Machine-learning estimates, not calculations

YbSi₂(10-11) grown on Ni₃Se₂(10-11); ML-predicted r2SCAN+rVV10; work per unit area to separate the interface into two free surfaces: 1.3 J m⁻²
Mo(110) grown on Sr₂B₂O₅(101); ML-predicted r2SCAN+rVV10 (remark: this method failed a lab check: work of separation); work per unit area to separate the interface into two free surfaces: 0.4 J m⁻²
LaH₂(110) grown on IrO₂(100); ML-predicted r2SCAN+rVV10; work per unit area to separate the interface into two free surfaces: 3.7 J m⁻²
LaPd₃(111) grown on K₂Te(111); ML-predicted r2SCAN+rVV10 (remark: this method failed a lab check: work of separation); work per unit area to separate the interface into two free surfaces: 0.9 J m⁻²
LaZn₅(0001) grown on RbBr(110); ML-predicted r2SCAN+rVV10 (remark: this method failed a lab check: work of separation); work per unit area to separate the interface into two free surfaces: 0.5 J m⁻²
BaAg₅(10-10) grown on InN(10-10); ML-predicted r2SCAN+rVV10 (remark: this method failed a lab check: work of separation); work per unit area to separate the interface into two free surfaces: 2 J m⁻²
Nb₃B₄(001) grown on RhSi(110); ML-predicted r2SCAN+rVV10; work per unit area to separate the interface into two free surfaces: 4.1 J m⁻²
Fm-3m Ag(100) on P-421m BaSe3(001); ML-predicted r2SCAN+rVV10 (remark: this method failed a lab check: work of separation); work per unit area to separate the interface into two free surfaces: 1.2 J m⁻²